Values estimated by a neural network for possibly hypothetical materials:

1. Ca4RuO10 in P-1: ML-r2SCAN unscreened plasma frequency 0.6 eV
2. MnGeCr2Te6 in R3: ML-r²SCAN+rVV10 unscreened plasma frequency 1.6 eV
3. BiSnBa2As in P21/m: ML-r²SCAN+rVV10 unscreened plasma frequency 0.7 eV
4. Cu2AgF6 in C2/m: ML-r2SCAN unscreened plasma frequency 1.1 eV
5. Ni4Ti2CaSi4 in Immm: ML-r2SCAN unscreened plasma frequency 2.3 eV
6. Cu3Mg4Si2 in P312: ML-r2SCAN unscreened plasma frequency 4.7 eV
7. AuPt4Fe in P4/mmm: ML-r2SCAN unscreened plasma frequency 6.5 eV
8. ordered Tl2Te0.5Se2.5 in I4/m: ML-r2SCAN unscreened plasma frequency 2.6 eV
9. Sn7Cu4Ba3 in C2/m: ML-r2SCAN unscreened plasma frequency 3.4 eV
10. Sc2NiAl3 in P63/mmc: ML-r²SCAN, from the Fermi surface average Drude plasma frequency 3.2 eV
11. MoWScB6 in Pbam: ML-r2SCAN unscreened plasma frequency 3.4 eV
12. Zn12TbSr in P4/mmm: ML-r2SCAN unscreened plasma frequency 5.1 eV
13. SnFe3Zr12Hf3 in Fm-3m: ML-r2SCAN unscreened plasma frequency 1.8 eV
14. Co6FeZr2 in Fmmm: ML-r2SCAN unscreened plasma frequency 3.3 eV
15. Co3Be2B in P4/mmm: ML-r2SCAN unscreened plasma frequency 4.8 eV
16. MnMg2AuAs in I4mm: ML-r2SCAN unscreened plasma frequency 3.9 eV
17. AgAu2Ca8 in I-43m: ML-r2SCAN unscreened plasma frequency 2.4 eV
18. MnAgRhSc in F-43m: ML-r2SCAN unscreened plasma frequency 4.9 eV
19. ScZr12Hf3N16 in P4mm: ML-r²SCAN, from the Fermi surface average Drude plasma frequency 7.0 eV
20. Co20Ta5Ge2B6 in Fm-3m: ML-r2SCAN unscreened plasma frequency 1.8 eV
21. FeZnBaAs in Pmm2: ML-r2SCAN unscreened plasma frequency 2.0 eV
22. Zn2MnMg2 in C2/c: ML-r2SCAN unscreened plasma frequency 3.8 eV
23. Ti3ScRu2 in P4/mmm: ML-r2SCAN unscreened plasma frequency 3.0 eV
24. Ni6Ge3Sb in Pmc21: ML-r2SCAN unscreened plasma frequency 3.6 eV